Approximate values: calculated results with some random noise added.

At the approximate r²SCAN level, the unrelaxed work of separation for largely disordered BaRe/hafnium oxide (remark: a learned potential made the glass) is 2.64 J/m2.
This section concerns interstitial vanadium diffusion in 3C-silicon carbide (q=+2, unpaired electrons: 3) (remark: If the spin changes on the way, to 1 unpaired electrons, the barrier in r2SCAN could be as low as 2.49 eV; If the spin changes on the way, to 1 unpaired electrons, the barrier in HSE06 could be as low as 2.58 eV), whose 3D migration energy barrier E_m in approximate r²SCAN is about 3.0 eV.
The approximate r2SCAN+rVV10 data give the work of interfacial separation for tungsten mononitride (0001) (P-6m2) on polonium(100) (Pm-3m) as about 3.0 J/m2.
The approximate r²SCAN prediction for the activation barrier for 3D migration (upper bound) of Ru migration by the interstitial mechanism in TiO2 (P42/mnm, rutile, charge +2) (remark: The test that the top is a first-order saddle didn't settle) is 3.18 eV.
We report the approximate HSE binding energy E_b (positive = bound) for neutral defects for a pair made of a phosphorus-on-nitrogen substitution and an iron-on-gallium substitution in wurtzite gallium(III) nitride as about 0.49 eV.
This section concerns a pair made of a scandium-on-hafnium substitution and a lanthanum-on-hafnium substitution in ferroelectric orthorhombic hafnia (remark: the host may rearrange around La_Hf–Sc_Hf(+1); the host may rearrange around La_Hf–Sc_Hf(0)), whose E_c − ε(1+/0) in approximate HSE is about 5.02 eV.
This section concerns magnesium germanium phosphide (101) (I-42d) on aluminum arsenide (110) (F-43m), whose hole barrier from MgGeP2 into AlAs in approximate r2SCAN+rVV10 with HSE06 band edges is -0.49 eV.
Note that the approximate HSE06 + spin-orbit coupling dopant segregation energy referenced to the bulk for the P-doped a-Ti0.50Si0.50/Si contact (sample 15, dopant on Si site 4 in plane 3, with 4 Si neighbors) is -0.16 eV.
In approximate HSE, the binding energy E_b (positive = bound) for neutral defects associated with a pair made of a titanium-on-silicon substitution and an aluminum-on-silicon substitution in beta-silicon nitride (P63/m) is 0.4 eV.
The table lists the approximate r²SCAN formation energy of a vacancy for migration of the Au_{Mo}–V_{Mo} pair in bcc molybdenum as about 2.97 eV.
The table lists the approximate r²SCAN binding energy E_b (positive = bound) for (Cl_{C}–V_{C})[3+] formed from Cl_{C}[3+] + V_{C}[0] for a pair made of a carbon-site vacancy and a chlorine-on-carbon substitution in 4H-silicon carbide as about 1.63 eV.
